Calculated results with some random noise added

The V_O defect next to the O vacancy in baddeleyite-type HfO2 was studied in approximate HSE06, where its thermodynamic charge transition level (+2/+1) from the valence band equals 3.64 eV.
Within approximate HSE06, substitutional Cl on the O site adjacent to a single Zn atom replacing Al in corundum (Al2O3) is found to have a transition level above valence band (+2/+1) of 0.73 eV.